Properties predicted by machine learning for real and hypothetical materials.

At the ML-DFT (r2SCAN) level, Sr2Y4Mg2VRu2 (P4mm) shows an incompressibility of 40.2 GPa.